These calculated values have been blurred a little, so none is exact.

Note that the approximate HSE06 donor level (0/+1) below E$_c$ for the complex formed by a Mg-on-Al substitution and a Zr-on-Al substitution (MgAl–ZrAl) in wurtzite AlN (#186) is 5.5 eV.
The predicted acceptor level (-1/0) below E$_c$ for the complex formed by a Cl-on-O substitution and a missing O atom (ClO–VO) in monoclinic ZrO$_2$ (#14), using approximate HSE06, is about 0.26 eV.
In the approximate HSE06 description of the complex formed by an Al-on-Y substitution and a Ge-on-Y substitution (AlY–GeY) in cubic Y$_2$O$_3$, the transition level (-1/+1) below E$_c$ is 2.05 eV.
Next is N on O's site next to S on O's site in monoclinic HfO2 (P21/c) (remark: a level of N_O–S_O may be missing), where approximate HSE06 puts the transition level (-1/+1) below E$_c$ at 2.5 eV.
The approximate HSE06 number for the triple acceptor level (-3/-2) below E$_c$ of a missing B atom (VB) in h-BN (remark: v_B(-3) may not be converged; v_B can rearrange into a lower defect) is about 1.33 eV.
Here the double donor level (+1/+2) below E$_c$ for the complex formed by a Be-on-Al substitution and a missing Al atom (BeAl–VAl) in wurtzite AlN (#186) (remark: Be_Al–v_Al(+2) can rearrange into a lower defect; the host may rearrange around Be_Al–v_Al(+2); Be_Al–v_Al(+1) can rearrange into a lower defect; the host may rearrange around Be_Al–v_Al(+1); Be_Al–v_Al can rearrange into a lower defect) is given by approximate HSE06 as 4.48 eV.
Q: What is the approximate HSE06 double donor level (+1/+2) below E$_c$ for the complex formed by a C-on-Ga substitution and a Si-on-Ga substitution (CGa–SiGa) in wurtzite GaN? A: 0.21 eV.
The transition level (-1/+1) below E$_c$ obtained with approximate HSE06 for the complex formed by a C-on-Si substitution and an interstitial H atom (C$_{\mathrm{Si}}$–H$_{\mathrm{i}}$) in low quartz (SiO$_2$) is about 2.66 eV.
